Estimates, from a fitted model

ML-estimated volume modulus [GPa]:
SrAl0.02Mn0.98Sn is 42.4
CaSi2S2N2 is 74
Fe2K4O5 is 48.5
P6O11 is 20.2
SrRu0.1Mn0.9O3 is 136
Bi2Nb3Mg3Se12 is 41.3
Ti2AlN0.95H0.05 is 171
P5N6 is 82
Sb2SO6 is 27.1
HgMo0.05Cr1.95Se4 [Fd-3m] is 78
Cr2Ti3Sr3Rb2O16 is 72
HfH is 125
PdNi2Li2Cl8 is 26.4
AsAu6La3Os2 is 117
TiNaSe2O6 [C2/c] is 41.6
Ru2TbP2 is 141
AuPt5 is 262
MnBaH9 is 27.2
Ba0.15La0.85FeO2.833 is 160
Na2Sc2FeSe4S is 47.0
NH4P4O6Br is 18.3
Cd2O4C [Fddd] is 101
IrH2 is 183
IrNi [Pm-3m] is 273